Machine-learning estimates, not calculations

estimated r2SCAN+rVV10 gives orthorhombic K₂PtS₂(011)/tetragonal BiOF(001) a work of separation of 0.4 J/m².
estimated r2SCAN+rVV10 predicts that P2/c ScTaO4(010) on R-3 MgPdF6(01-12) has a work of separation of 1 J/m².
estimated r2SCAN+rVV10 predicts that tetragonal InBi(001)/cubic MgTe₂(100) (remark: this method failed a lab check: work of separation) has a work of separation of 0.4 J/m².
estimated r2SCAN+rVV10 gives α-Th(111)/rhombohedral BaSiF₆(11-20) (remark: this method failed a lab check: work of separation) a work of separation of 0.7 J/m².
estimated r2SCAN+rVV10 predicts that Fd-3m ZrW2(110) on P4/mmm NbIr(110) has a work of separation of 5.2 J/m².
estimated r2SCAN+rVV10 predicts that Pd(111)/B-terminated aluminium diboride-structured MgB₂(0001) (remark: this method has passed no lab check, and failed one on pairs that react) has a work of separation of 4.4 J/m².
estimated r2SCAN+rVV10 gives Fm-3m YB12(110) on F-43m CuI(110) (remark: this method failed a lab check: work of separation) a work of separation of 1.3 J/m².
estimated r2SCAN+rVV10 predicts that Im-3m W(110) on Cmcm DyCl3(010) (remark: this method failed a lab check: work of separation) has a work of separation of 0.7 J/m².
estimated r2SCAN+rVV10 predicts that tetragonal KAlF₄(001)/β-TeO₃(01-12) has a work of separation of 0.3 J/m².
estimated r2SCAN+rVV10 gives P63/mmc Ti2InN(0001) on P4/mcc NbTe4(111) a work of separation of 2.9 J/m².
estimated r2SCAN+rVV10 predicts that orthorhombic perovskite YScO₃(001)/tetragonal Sr₃Ti₂O₇(001) has a work of separation of 1.1 J/m².
estimated r2SCAN+rVV10 predicts that fcc Cu(110)/cubic Cs₂PtCl₆(110) (remark: this method failed a lab check: work of separation) has a work of separation of 0.6 J/m².
estimated r2SCAN+rVV10 gives orthorhombic Cu₂SnTe₃(010)/cubic RbF(100) (remark: this method failed a lab check: work of separation) a work of separation of 0.2 J/m².
estimated r2SCAN+rVV10 gives perovskite Ti₃AlN(110)/tetragonal AgAlS₂(101) (remark: this method failed a lab check: work of separation) a work of separation of 2.9 J/m².
estimated r2SCAN+rVV10 gives cubic Ar(111)/t-ZrO₂(101) a work of separation of 0.2 J/m².
estimated r2SCAN+rVV10 gives B2 HoHg(100)/cubic Mo₃Ge(111) a work of separation of 3.6 J/m².